Within ML-r2SCAN+rVV10, amorphous Hf92P8 oxide (remark: a learned potential made the glass) is found to have an energy of formation ΔE_f of -3.63 eV/atom. Within ML-r2SCAN, a-Fe68Ta14Si18 (remark: a learned potential made the glass) is found to have an energy of formation ΔE_f of -0.04 eV/atom.